Estimated by a model fitted to DFT

Fm-3m NbN(100) on F-43m TmNiSb(100) was studied in surrogate r2SCAN+rVV10 (remark: this method failed a lab check: work of separation), where its work of separation (WoS) equals 1.89 J m-2. Within surrogate r2SCAN+rVV10, Pm-3m PdCu3(110) on a Pm-3n Nb3Pt(110) substrate is found to have a work of separation (WoS) of 4.71 J m-2. P-3m1 Sb2Te(0001) on Imm2 Cu2SnTe3(010) was studied in surrogate r2SCAN+rVV10, where its work of separation (WoS) equals 0.26 J m-2. Im-3m radium(110) on a P-3m1 praseodymium(III) oxide (01-11) substrate was studied in surrogate r2SCAN+rVV10 (remark: this method failed a lab check: work of separation), where its work of separation (WoS) equals 0.7 J m-2. P-3m1 Ta2C(01-11) on Pnma LaScO3(001) was studied in surrogate r2SCAN+rVV10 (remark: this method failed a lab check: work of separation), where its work of separation (WoS) equals 1.96 J m-2. I41/amd tin(110) on a R-3c indium fluoride (10-14) substrate was studied in surrogate r2SCAN+rVV10 (remark: this method failed a lab check: work of separation), where its work of separation (WoS) equals 1.01 J m-2. P42/n Zr3Ge(100) on a Pm-3m TbHg(100) substrate was studied in surrogate r2SCAN+rVV10, where its work of separation (WoS) equals 2.87 J m-2. Im-3m sodium(111) on a P63/mmc V2GaC(0001) substrate was studied in surrogate r2SCAN+rVV10, where its work of separation (WoS) equals 1.5 J m-2. P63/mmc molybdenum diselenide (0001) on a P4/nbm BaAl2Te4(100) substrate was studied in surrogate r2SCAN+rVV10, where its work of separation (WoS) equals 0.17 J m-2. I4/mmm MoSi2(001) on R-3m NaYS2(10-14) was studied in surrogate r2SCAN+rVV10 (remark: this method failed a lab check: work of separation), where its work of separation (WoS) equals 0.74 J m-2. Within surrogate r2SCAN+rVV10, I4/mmm Gd2BiO2(101) on a R-3m gallium germanium telluride (0001) substrate (remark: this method failed a lab check: work of separation) is found to have a work of separation (WoS) of 0.65 J m-2. Within surrogate r2SCAN+rVV10, P-3m1 TiSe2(0001) on Fd-3m Pd13Te3(111) is found to have a work of separation (WoS) of 1.32 J m-2. Within surrogate r2SCAN+rVV10, P-3m1 CaO2H2(0001) on a C2/m yttrium disilicate (010) substrate is found to have a work of separation (WoS) of 1.13 J m-2. R-3m PtCoO2(0001) on a Cmc21 tungsten diphosphide (021) substrate was studied in surrogate r2SCAN+rVV10, where its work of separation (WoS) equals 4.81 J m-2. Within surrogate r2SCAN+rVV10, Imma BaAg2(011) on a Pnma dinickel germanide (001) substrate is found to have a work of separation (WoS) of 2.15 J m-2. Within surrogate r2SCAN+rVV10, P6/mmm tantalum diboride (10-11) on a P63/mmc molybdenum ditelluride (0001) substrate (remark: this method failed a lab check: work of separation) is found to have a work of separation (WoS) of 0.54 J m-2.